Estimated by a model fitted to DFT

{"compound": "cubic CaF2(110) on top of tetragonal Ba2TiSi2O8(110)", "method": "ML-r2SCAN+rVV10", "work of separation [J/m^2]": 1.3}
{"compound": "Al3Sc(111)/rutile-structured TiO2(101)", "method": "ML-r2SCAN+rVV10", "remark": "this method failed a lab check: a work of adhesion's change between two substrates", "work of separation [J/m^2]": 1.7}